Surrogate-model predictions

| Crystal | Space group | Case | Functional | Remark | Result |
|---|---|---|---|---|---|
| 4H-CSi | P63mc | substitutional As on the Si site next to a Ni interstitial | ML-predicted DFT-HSE06 | - | pairing energy ((As_Si-Ni_i)^{••} formed from As_Si^{•} + Ni_i^{•}, positive means attraction) -0.53 eV |
| α-quartz GeO2 | P3121 | Ga hopping between interstitial positions, singly negative | surrogate DFT-r2SCAN | - | migration barrier 1.25 eV |
| Cu2O | Pn-3m | substitutional Hf on the Cu site next to substitutional N on the O site | ML-DFT-HSE06 | shallow levels aren't counted | (+/0) charge transition level below the CBM 1.91 eV |
| sapphire (Al2O3) | - | substitutional P on the Al site next to a Cu interstitial | ML-DFT-HSE06 | shallow levels aren't counted | (5+/4+) charge transition level above the VBM 0.02 eV |
| hexagonal La2O3 | P-3m1 | Ag on La's site next to Cd on La's site | surrogate DFT-HSE06 | shallow levels aren't counted | (0/-) charge transition level above the VBM 0.96 eV |
| C-type O3Y2 | - | substitutional Zn on the Y site next to a Cu interstitial | estimated DFT-HSE06 | - | pairing energy ((Zn_Y-Cu_i)′′ formed from Zn_Y′ + Cu_i′, positive means attraction) 0.97 eV |
| monoclinic Ga2O3 | - | substitutional Ti on the Ga site next to a vanadium interstitial | ML-DFT-HSE06 | shallow levels aren't counted | (2+/+) charge transition level below the CBM 0.98 eV |
| alpha-CaF2 | - | substitutional K on the Ca site next to substitutional Na on the Ca site | ML-predicted DFT-HSE06 | - | pairing energy ((K_Ca-Na_Ca)^{×} formed from K_Ca^{×} + Na_Ca^{×}, positive means attraction) 0.89 eV |
| alpha-OSn | P4/nmm | substitutional Cd on the Sn site next to an O monovacancy | surrogate DFT-HSE06 | - | pairing energy (neutral defects, positive means attraction) 0.92 eV |
| InP | F-43m | Mn migration by the interstitial mechanism, zinc-blende, charge 0 | ML-DFT-r2SCAN | - | migration barrier 0.73 eV |
| zinc-blende SZn | F-43m | Zr hopping between interstitial positions, singly positive | estimated DFT-HSE06 | - | migration barrier 1.45 eV |
| rutile O2Sn | - | substitutional In on the Sn site next to substitutional Y on the Sn site | ML-predicted DFT-HSE06 | - | pairing energy (neutral defects, positive means attraction) 0.72 eV |